Estimates for ideal, clean interfaces

Pm-3m TiIr3(100) on C2/c Li3TaO4(001) by ML-predicted r2SCAN+rVV10 (remark: this method failed a lab check: work of separation) => work of separation W_sep 1.57 J/m²